Neural-network predictions for real and hypothetical materials (not first-principles results)

ML-DFT-r2SCAN predicts that AlY5Si6O21 (#5) has a shear modulus μ of 65 GPa.
ML-DFT-r2SCAN predicts that YCuSnSe3 (P21/m) has a CBM effective mass of 0.58 m₀.
ML-r2SCAN+rVV10 gives ordered Mg0.5Hg0.5S (#122) an effective mass of a hole (m*h) of 1.23 m₀.
ML-DFT-r2SCAN predicts that Pd3ZrSr2Sb4 (#115) has a shear modulus μ of 22.8 GPa.